Estimates from a network trained on simulations for known or invented materials (not first-principles results)

[ML-r2SCAN meta-GGA] YCrSi in P4/nmm, neutral Si vacancy, Si-rich: formation energy E_f = 3.34 eV
[ML-r2SCAN meta-GGA] Ag2CdSnSe3S in Cm, #8, neutral Vac_Ag defect, Ag-rich regime: formation energy E_f = 0.52 eV
[ML-r2SCAN+rVV10] KScTeO in P-1, #2, neutral Vac_Sc defect, Sc-rich regime: formation energy E_f = 7.78 eV
[ML-r2SCAN meta-GGA] Ca2Sc2Ti3O11 in P21/m, #11, neutral Vac_O defect, O-rich regime: formation energy E_f = 5.83 eV
[ML-r2SCAN+U] Ti2Zn2Ni2SO7 in I41md, neutral O vacancy, O-rich: formation energy E_f = 4.77 eV
[ML-r2SCAN meta-GGA] LaY2Mg2 in I4/mmm, #139, neutral Vac_Y defect, Y-rich regime: formation energy E_f = 1.63 eV
[ML-r2SCAN meta-GGA] RbPt2Te3 in R-3m, neutral Te vacancy, Te-rich: formation energy E_f = 2.31 eV
[ML-r2SCAN meta-GGA] Pt2Ti4N3 in P-3m1, #164, neutral Vac_N defect, N-rich regime: formation energy E_f = 2.73 eV
[ML-r2SCAN meta-GGA] BiPO4 in C2/c, neutral O vacancy, O-rich: formation energy E_f = 4.28 eV
[ML-r2SCAN+rVV10] CdAl2S4 in I-42m, neutral S vacancy, S-rich: formation energy E_f = 3.22 eV
[ML-r2SCAN+U] CdZn2TeO6 in R3, neutral O vacancy, O-rich: formation energy E_f = 2.81 eV
[ML-r2SCAN meta-GGA] Sc3Pb2N2 in P-3m1, #164, neutral Vac_N defect, N-rich regime: formation energy E_f = 4.27 eV